We used a machine-learned model to estimate what the named method would give for every value below; these are not calculations or measurements. Some random noise has been added.

For cuprite Cu2O with substitutional Si on the O site sitting right next to the C interstitial, surrogate HSE06 gives the pair binding energy (neutral charge states, negative if unbound) as 1.0 eV.
Our surrogate r2SCAN estimate of the impurity-modified work of separation for Pt-ended delafossite-type PtCoO2(0001) covered first with 8.3e14 S atoms per square centimetre and then with Ir(111) (remark: not checked against measurements) is 2.3 J/m2.
With surrogate r2SCAN, the segregation energy (dopant energy at the best interface site minus that inside the semiconductor) for one In atom in place of a host Si atom at the buried interface of Pd2Ge-covered Si(111) (remark: an idealized interface) is -1.32 eV.
Question: For the Cu (fcc)/Si(001) heterointerface hosting one B atom in an interstitial position (remark: an idealized interface), what is the best-site segregation energy in surrogate r2SCAN? Answer: -2.7 eV.
Turning to the Ta(110)/BaO-ended BaTiO3(001) (cubic perovskite structure) interface after the addition of Mg at an areal density of 13.7 nm^-2 (remark: not checked against measurements), the surrogate r2SCAN relaxed work of adhesion amounts to 0.6 J/m².
With the surrogate r2SCAN functional, the segregation energy (negative when the best interface site is more stable than a site inside the semiconductor) for an interstitial Hf atom at an interface site in the ZrGe/Si(001) stack (remark: an idealized interface) works out to -3.38 eV.
In surrogate r2SCAN, the work of separation (relaxed, with the impurity staying on whichever surface gives the lower energy) associated with the Ru(0001)-on-LaAlO3(10-10) (rhombohedral perovskite structure) interface carrying 1.3e15 O atoms per square centimetre (remark: not checked against measurements) is 0.52 J/m².
The relaxed film-substrate work of separation that surrogate r2SCAN assigns to the Ag(111)/C40-type VSi2(11-21) junction incorporating 11.4 atoms of S per square nanometre (remark: not checked against measurements) is 0.74 J/m².
At the surrogate r2SCAN level, the bulk-to-interface transfer energy (dopant energy at the best interface site minus that in the semiconductor) for a single Cr interstitial at the interface of Ir on Si(001) (remark: an idealized interface) is -2.3 eV.
Surrogate HSE06 puts the pairwise binding energy for a pair of adjacent defects in AlAs (F-43m) comprising a single Ag atom replacing Al and H occupying one As site (remark: all defects neutral) at 1.6 eV.
Note that the surrogate r2SCAN segregation energy (dopant energy at the best interface site minus that inside the semiconductor) for substitutional N placed at the BeAu-on-Si(001) interface (remark: an idealized interface) is -1.6 eV.
Surrogate r2SCAN+rVV10 relaxed work of adhesion for Au(001) bonded to rutile-type SnO2(100) with F impurities at 1.2e15 cm⁻² in between (remark: this method failed a lab check: a work of adhesion's change between two substrates): 1.3 J/m2.
At the surrogate r2SCAN level, the segregation energy (dopant energy at the best interface site minus that inside the semiconductor) for the O_i defect at the boundary between Si(111) and a film of TiN (remark: an idealized interface) is -0.99 eV.
The surrogate HSE06 functional places the neutral binding energy (referenced to the two isolated neutral defects, positive if pairing is favoured) for Bi occupying one Ge site paired with Bi at a site normally held by Ge at nearest-neighbour distance in SiGe, ordered as zinc blende (the real alloy is random) at 0.2 eV.
The surrogate r2SCAN+rVV10 functional places the separation energy per unit area (after relaxation, impurity kept on the side that minimizes the energy) for Au(001)/CrB-type TaB(101) with C at an areal density of 6.4 nm^-2 between film and substrate (remark: this method has passed no lab check, and failed one on pairs that react) at 2.0 J/m2.
